{"formula": "Al₂Ga", "sg": "P4/nmm", "xc": "ML-r2SCAN+rVV10", "formation energy from the elements [eV/atom]": 0.08}
{"formula": "SrTi6O13", "sg": "P-1", "xc": "ML-r2SCANh", "formation energy from the elements [eV/atom]": -3.38}
{"formula": "amorphous SiO₂–HfO₂ dielectric stack incorporating a layer of La–Tl–O with cation fractions of 50% La and 50% Tl", "xc": "ML-DFT (r2SCAN)", "remark": "a learned potential made the glass; this method failed a lab check; the HfO2 is largely crystalline", "ΔV_T [V]": -0.916}
{"formula": "HfS₂ (0001) (P3̄m1) on top of AlTaO₄ (010) (Pbcn)", "xc": "ML-r2SCAN+rVV10 with HSE06 band edges", "hole barrier from HfS₂ into AlTaO₄ [eV]": 0.40}
{"formula": "ScSi₂Y₃", "sg": "Immm", "xc": "ML-DFT (r2SCAN)", "Drude plasma frequency [eV]": 2.26}
{"formula": "Ca3Bi3SbSi2O14", "sg": "P321", "case": "(10-10) surface", "xc": "ML-DFT (r2SCAN)", "IP [eV]": 6.30}
{"formula": "Mo₂O₁₁V₂", "sg": "Pm3̄m", "xc": "ML-r2SCAN+rVV10", "formation energy from the elements [eV/atom]": -2.13}
{"formula": "Ti₃Au on top of InP (100)", "xc": "ML-r2SCAN with HSE06 band edges", "remark": "this method failed a lab check", "electron barrier height [eV]": 0.33}
{"formula": "Cu₂Ti", "sg": "P6/mmm", "xc": "ML-DFT (r2SCAN)", "Drude plasma frequency [eV]": 4.67}
{"formula": "Ir₃V", "sg": "Pm3̄m", "case": "one iridium and one vanadium atom with their lattice sites swapped, charge: 0", "xc": "ML-DFT (r2SCAN)", "total energy change on exchanging the positions of two nearby atoms [eV]": 2.17}
{"formula": "Br₅ClNa₆", "sg": "C2/m", "xc": "ML-r2SCAN+rVV10", "hole mass [mₑ]": 2.32}
{"formula": "Sc₂SiW", "sg": "P4/mmm", "case": "neutral vacancy on the W sublattice, W-rich limit", "xc": "ML-DFT (r2SCAN)", "E_f [eV]": 0.69}
{"formula": "SSiTe", "sg": "P1̄", "xc": "ML-r2SCAN+rVV10", "bulk modulus B_0 [GPa]": 12.9}
{"formula": "P63/mmc Re(0001) on F-43m ZnTe(100)", "xc": "ML-r2SCAN+rVV10 with HSE06 band edges", "remark": "this method failed a lab check", "electron barrier height [eV]": 1.53}
{"formula": "Fe₂GaRh", "sg": "F4̄3m", "case": "(331) face", "xc": "ML-DFT-PBEsol", "surface formation energy [J m⁻²]": 2.30}
{"formula": "MgN₂Sn", "sg": "P1̄", "xc": "ML-DFT (r2SCAN)", "bulk modulus B_0 [GPa]": 131}